A fitted model's guesses for real and hypothetical materials:

Calculations on ScCo2B2 (space group Fddd) with ML-r2SCAN yield a bare Drude plasma energy of 3.62 eV. Calculations on Na3BSb2 (space group C2/c) with ML-r2SCAN+rVV10 yield a density of states effective mass for electrons of 1.83 m0. With ML-optB86b-vdW, we obtain for rhombohedral BiInS3 (space group R3m) a density ρ of 5.75 g cm⁻³. With ML-r2SCAN, we obtain for LaGdYBi3O10 (space group P21/m) a sum of IR intensities of 15151 km/mol. Calculations on rhombohedral Co15Ir9Mo2Zn2 (space group R-3m) with ML-r2SCAN yield an E of 279 GPa. With ML-r2SCAN+rVV10, we obtain for RbTb2Ag3S5 (space group Cmcm) a hole density-of-states effective mass of 1.07 m0. With ML-r2SCAN, we obtain for orthorhombic AgGa4Zn3 (space group Pmmm) an E of 44.6 GPa. Calculations on monoclinic AsBa3Mg3P3Sb2Sr3 (space group Cm) with ML-r2SCAN yield a Fröhlich α (holes) of 1.10. Calculations on orthorhombic Bi6LiPbPt4 (space group Cmmm) with ML-r2SCAN yield an ω_max of 262 cm-1. With ML-r2SCAN, we obtain for rhombohedral As3NS3Y8 (space group R-3m) an energy of the lowest-lying plasmon of 16.2 eV. Calculations on As substituting for Se (As_Se) in cubic HfOSe (space group P2_13) with ML-r2SCAN, against HSE06's band edges yield a depth of the deepest CTL from the closest band edge of 1.00 eV. Calculations on monoclinic K3PO4·7H2O (space group P2_1) with ML-r2SCAN yield a r2SCAN gap without SOC of 5.32 eV. Calculations on Ti2Mn4Cr5Ni7 (space group P4/mmm) with ML-r2SCAN yield an average sound velocity of 3.76 km/s. Calculations on trigonal MoN2NiO (space group P-3m1) with ML-HSE06 yield a sub-gap reflectivity R of 0.251. With ML-r2SCAN+U, we obtain for monoclinic NbO4Sn (space group C2/m) (300 K) a c-axis lattice thermal conductivity of 4.4 W/m-K. Calculations on tetragonal B2F10InO4Sr4 (space group P4_2mc) with ML-r2SCAN yield a predicted volume deformation potential of the minimum direct band gap of -0.81 eV. Calculations on monoclinic O5WZn2 (space group C2/c) with ML-r2SCAN+rVV10 yield a lower limit of lattice thermal conductivity of 1.19 W/m-K. With ML-r2SCAN, we obtain for UAl3In2Ag3O12 (space group Pbcn) a r2SCAN gap without SOC of 1.26 eV. With ML-r2SCAN+rVV10, we obtain for monoclinic BeH4N3Sc (space group P2_1/c) a predicted volumetric deformation potential of the energy gap of 0.05 eV. With ML-r2SCAN, we obtain for tetragonal Ga8V (space group I4/mmm) a visible light transmission (VLT) through a 10 nm film of 8.9 %. With ML-r2SCAN, we obtain for monoclinic AsBa4F2P (space group P2/m) a r2SCAN gap without SOC of 1.22 eV. Calculations on Ag3PS4(010) (Pmn2_1) on top of Si2CN4(100) (Aea2) with ML-r2SCAN+rVV10 with HSE06 band edges yield a CBM of Ag3PS4 relative to Si2CN4 of -2.31 eV. With ML-r2SCAN, we obtain for orthorhombic HN2P (space group P2_12_12_1) a max. longitudinal piezo coefficient e of 0.20 C/m2. With ML-r2SCAN+rVV10, we obtain for monoclinic ordered MnIn0.8Ga1.2TeS3 (space group C2/m) (300 K) a Cv-weighted anharmonic phonon linewidth as % of frequency of 1.90.